Estimates, from a fitted model

# ML-estimated thermal conductivity [W/(m K)]; ML-estimated enthalpy of formation from the elements [eV/atom]
AgPSeO (space group P4/nmm, #129): 0.82 -0.68
CoScAs: 3.94 -1.0
Ti2NiO5: 3.89 -2.8
HfSbIr: 7.5 -1.0
NiLiO: 21.6 -1.4
KMgBi0.94P0.06 (space group P4/nmm, #129): 2.64 -0.57
GaP0.94As0.06: 37.5 -0.51
Y2Zr2O7: 2.21 -3.8
K2PbI4: 0.410 -1.2
Sr3AgBr6Cl: 0.483 -2.1
NaCu0.6Co0.4F3: 2.01 -2.4
Cu2Ru: 53 0.13
Au3SnP7: 3.07 -0.13
Mg6CdSnAs6: 1.52 -0.55
Cd0.83Mg0.17Te: 1.87 -0.59
CuBiOCl2: 0.79 -1.0
Sb2HgS4 (space group I-4, #82): 0.82 -0.27
ZrCoP: 9.6 -1.2
Yb1.5Sc0.5Si2O7: 3.87 -3.5
Tb7Se6Cl9: 1.28 -2.4
HfMnSb (space group F-43m): 9.9 -0.48
SrMgSi2O6: 4.24 -3.3
Sb3Mn4Sn: 7.0 -0.19
Sr2CaAs2: 1.89 -1.3
Rb3VTe4: 0.68 -0.9
SiAg3P7: 1.60 -0.13
Rb3AlTe3: 0.61 -1.1
Hg2Zn3Se5: 1.08 -0.58
Ge3Te4: 5.8 -0.12
LiMgP0.2As0.8: 4.92 -0.9
EuCoO3: 5.9 -2.4
V2CoSe6 (space group C2/m, #12): 2.89 -0.63